Surrogate-model predictions

Q: What does ML-estimated DFT-HSE06 give for a complex of a phosphorus-on-tellurium substitution and carbon at an interstitial site in cubic ZnTe (remark: shallow levels aren't counted)?
A: The E(3−/1−) - E_VBM is 2.03 eV.